Estimates for ideal, clean interfaces

Within ML-r²SCAN+rVV10, P-3m1 CaMg2Sb2(0001) on P-3c1 Mg4Nb2O9(0001) is found to have an interfacial work of separation of 1.04 J/m2. Within ML-r²SCAN+rVV10, cubic LaZn(100) on a cubic ScPtSb(110) substrate (remark: this method failed a lab check: work of separation) is found to have an interfacial work of separation of 2.31 J/m2. R-3c Ni3C(01-12) on Pm-3m YPt3(111) was studied in ML-r²SCAN+rVV10, where its interfacial work of separation equals 3.65 J/m2. Within ML-r²SCAN+rVV10, trigonal CdAs2O6(10-10) on a tetragonal RbAlF4(001) substrate is found to have an interfacial work of separation of 0.41 J/m2. Within ML-r²SCAN+rVV10, TiO2(112) (I41/amd) on a monoclinic Lu2WO6(100) substrate is found to have an interfacial work of separation of 1.64 J/m2. Within ML-r²SCAN+rVV10, face-centered cubic Au(110) on a cubic BaSnO3(100) substrate (remark: this method failed a lab check: work of separation) is found to have an interfacial work of separation of 1.17 J/m2. Within ML-r²SCAN+rVV10, orthorhombic Ag2GeS3(100) on a cubic KBr(110) substrate is found to have an interfacial work of separation of 0.27 J/m2. hexagonal PtSb(10-10) on a cubic Mo3Si(110) substrate was studied in ML-r²SCAN+rVV10, where its interfacial work of separation equals 3.3 J/m2. Within ML-r²SCAN+rVV10, YPO4(100) (zircon type) with an Al(001) overlayer (remark: this method failed a lab check: a work of adhesion's change between two substrates) is found to have an interfacial work of separation of 0.77 J/m2. TiB(210) (FeB type) with a Pt3Sn(111) overlayer was studied in ML-r²SCAN+rVV10 (remark: this method has passed no lab check, and failed one on pairs that react), where its interfacial work of separation equals 3.99 J/m2. Within ML-r²SCAN+rVV10, P4/mmm CuAu(110) on P-3m1 TiSe2(0001) is found to have an interfacial work of separation of 1.02 J/m2. Within ML-r²SCAN+rVV10, tetragonal PdHg(110) on a C11b TaNi2(001) substrate is found to have an interfacial work of separation of 3.01 J/m2. cubic ScPd3(100) on a hexagonal WSe2(0001) substrate was studied in ML-r²SCAN+rVV10 (remark: this method failed a lab check: work of separation), where its interfacial work of separation equals 1.31 J/m2. Within ML-r²SCAN+rVV10, cubic LaPb3(100) on a trigonal CaMg2N2(10-11) substrate (remark: this method failed a lab check: work of separation) is found to have an interfacial work of separation of 0.97 J/m2. Within ML-r²SCAN+rVV10, Cmcm ZrGe2(010) on Fm-3m SrTe(100) (remark: this method failed a lab check: work of separation) is found to have an interfacial work of separation of 0.69 J/m2. rhombohedral Ti8C5(01-12) on an orthorhombic GeS(100) substrate was studied in ML-r²SCAN+rVV10 (remark: this method failed a lab check: work of separation), where its interfacial work of separation equals 1.82 J/m2. Within ML-r²SCAN+rVV10, Pm-3n Nb3Ge(110) on I-42d SiO2(001) (remark: this method failed a lab check: work of separation) is found to have an interfacial work of separation of 2.72 J/m2. Within ML-r²SCAN+rVV10, tetragonal MoSi2(001) on a face-centered cubic Pt(111) substrate is found to have an interfacial work of separation of 4.96 J/m2. orthorhombic AuSn4(001) on a tetragonal Sr4As2O(001) substrate was studied in ML-r²SCAN+rVV10 (remark: this method failed a lab check: work of separation), where its interfacial work of separation equals 1.03 J/m2. Within ML-r²SCAN+rVV10, Fm-3m Ir2P(110) on Pmc21 ScAlN2(010) [wurtzite (10-10)] (remark: this method failed a lab check: work of separation) is found to have an interfacial work of separation of 2.44 J/m2. P42/mnm MoO2(100) on C2/m NbTe2(20-1) was studied in ML-r²SCAN+rVV10, where its interfacial work of separation equals 0.3 J/m2. Within ML-r²SCAN+rVV10, tetragonal CuGaTe2(110) on a sulvanite-type Cu3TaTe4(110) substrate is found to have an interfacial work of separation of 0.57 J/m2. Within ML-r²SCAN+rVV10, Pm-3m TmMg(110) on Pm-3m Mg3NF3(100) (remark: this method failed a lab check: work of separation) is found to have an interfacial work of separation of 1.19 J/m2. Within ML-r²SCAN+rVV10, fcc Cu(111) on a monoclinic MgV2O6(001) substrate (remark: this method failed a lab check: work of separation) is found to have an interfacial work of separation of 0.84 J/m2. TiSi2(010) (Fddd) on an orthorhombic PbBr2(001) substrate was studied in ML-r²SCAN+rVV10 (remark: this method failed a lab check: work of separation), where its interfacial work of separation equals 0.78 J/m2. hexagonal Pt2Si3(0001) on an orthorhombic Rb2P3(111) substrate was studied in ML-r²SCAN+rVV10 (remark: this method failed a lab check: work of separation), where its interfacial work of separation equals 0.98 J/m2. Within ML-r²SCAN+rVV10, monoclinic Nb2Se3(10-1) on a B3 AlSb(110) substrate (remark: this method failed a lab check: work of separation) is found to have an interfacial work of separation of 0.28 J/m2. BaO(001) (rock salt type) with a Cu(111) overlayer was studied in ML-r²SCAN+rVV10 (remark: this method failed a lab check: a work of adhesion's change between two substrates), where its interfacial work of separation equals 0.85 J/m2. Within ML-r²SCAN+rVV10, tetragonal TaRu(101) on an anti-Ruddlesden-Popper Na4OI2(001) substrate (remark: this method failed a lab check: work of separation) is found to have an interfacial work of separation of 0.7 J/m2. Within ML-r²SCAN+rVV10, rhombohedral AgScO2(01-12) on a cubic KBr(100) substrate is found to have an interfacial work of separation of 0.41 J/m2. Within ML-r²SCAN+rVV10, Pm-3m ScAl3(110) on Pnma NdRhO3(001) (remark: this method failed a lab check: work of separation) is found to have an interfacial work of separation of 4.47 J/m2. P63/mmc Zr(0001) on Cmc21 SrBi2Ta2O9(110) was studied in ML-r²SCAN+rVV10 (remark: this method failed a lab check: work of separation), where its interfacial work of separation equals 3.36 J/m2.